We used a machine-learned model to estimate what the named method would give for every value below; these are not calculations or measurements. Some random noise has been added.

Evaluating the association energy for neutral defects (isolated defects minus complex) for Ag on Ga's site next to interstitial Fe in CuAu-I ordered InGaAs2 (P-4m2, an ordered alloy) with ML-HSE gives about 1.5 eV.
The ML-HSE binding energy (positive if they attract) (between neutral defects) for Bi on Ge's site next to S on Ge's site in diamond-cubic Ge (Fd-3m) is 1.2 eV.
Checked the ML-HSE association energy for neutral defects (energy released on pairing) for the Re-Cu pair (Re_N–Cu_i) in sinoite (Si2N2O) and got about 3.8 eV.
Checked the ML-HSE total vacancy-dopant binding energy for a monovacancy with one As and three Se substituted in its first shell in diamond cubic Si (Fd-3m) (remark: all defects neutral) and got 10.09 eV.
If ML-HSE is used for the Sr_{Hf}-Sc_{Hf} complex in ferroelectric orthorhombic HfO2, the resulting binding energy for neutral defects (positive means attraction) is -0.1 eV.
We report the ML-HSE binding energy of the added interstitial for the zirconium interstitial added to a dopant-vacancy complex of composition C4V in diamond-cubic Ge (Fd-3m) (remark: all defects neutral) as 5.79 eV.
Our ML-HSE estimate of the binding energy (positive if they attract) (between neutral defects) for Ni on Sc's site next to interstitial Au in cubic Sc2O3 (Ia-3) is 2.4 eV.
Next is NiSi(011) (MnP structure) covered first with boron impurities at 8.1e14 cm⁻² and then with Pb(001) (remark: this method has passed no lab check, and failed one on pairs that react), where ML-r2SCAN+rVV10 puts the work of adhesion (energy per area to part the interface into relaxed surfaces, leaving the impurity where the energy is lower) at 0.9 J/m².
The ML-HSE pairing energy for neutral pair from neutral constituents (energy cost of separating the pair) for the Moᵢ–Znᵢ complex in zinc-blende indium(III) phosphide is 1.07 eV.
The ML-r2SCAN+rVV10 prediction for the work of separation of the Cd(0001)/V-terminated SrVO3(001) (cubic perovskite structure) boundary decorated with an amount of magnesium equivalent to 0.67 ML (remark: this method has passed no lab check, and failed one on pairs that react) is about 1.5 J/m².
The ML-HSE functional places the binding energy (energy released when two neutral defects form a neutral pair) for an adsorbed vanadium atom adjacent to antimony occupying one S site in monolayer WS2 at 1.5 eV.
In the case of a film of Ag(001) on SnO2(101) (rutile structure) with carbon impurities at 1.3e15 cm⁻² at the interface (remark: not checked against measurements), the relaxed work of separation (impurity left on the energetically preferred surface) from ML-r²SCAN is 0.1 J/m².
